Surrogate-model predictions

compound, theory, remark, work of separation [J m-2]
HfW2(110) (Fd-3m)/thallium bromide (110) (Pm-3m) stack, estimated r2SCAN+rVV10, this method failed a lab check: work of separation, 1.6
P4/mmm TiAl(001) on Im-3m Cs(111), estimated r2SCAN+rVV10, -, 0.7
Fd-3m TiW(110) [bcc (110)] on Pnma Ni2Ge(001), estimated r2SCAN+rVV10, -, 5
NdHg(110) (Pm-3m)/Zr3AlN(010) (Cmcm) stack, estimated r2SCAN+rVV10, -, 2.7
lithium(110) (Im-3m)/Mg2NF(001) (I41/amd) stack, estimated r2SCAN+rVV10, this method failed a lab check: work of separation, 0.9
I4/mmm TiAl3(001) on Fm-3m GdSb(100), estimated r2SCAN+rVV10, -, 2.2
Ca3SnO(100) (Pm-3m)/Sr4P2O(001) (I4/mmm) stack, estimated r2SCAN+rVV10, -, 0.8
Sr3Sn2O7(100) (Cmcm)/VFeSb(100) (F-43m) stack, estimated r2SCAN+rVV10, -, 1.6
magnesium indium sulfide (100) (Fd-3m)/cesium zirconium chloride (100) (Fm-3m) stack, estimated r2SCAN+rVV10, -, 0.2
P63/mmc TaS2(0001) on I4/mcm Ta5Si3(110), estimated r2SCAN+rVV10, -, 2.4
Al(111) on Bi2O3(010) (bismite structure), estimated r2SCAN+rVV10, this method failed a lab check: a work of adhesion's change between two substrates, 1
P63/mmc MoSe2(0001) on Pnnm OsP2(001), estimated r2SCAN+rVV10, -, 0.9
Fm-3m RbF(100) on F-43m CdS(100), estimated r2SCAN+rVV10, -, 0.5
zirconium trialuminide (001) (I4/mmm)/dititanium carbide (100) (Fd-3m) stack, estimated r2SCAN+rVV10, -, 2.7
germanium dioxide (100) (P42/mnm)/iron diselenide (010) (Pnnm) stack, estimated r2SCAN+rVV10, -, 0.3
Im-3m Cs(100) on P4/mmm Ba2Nb5O9(001), estimated r2SCAN+rVV10, -, 0.7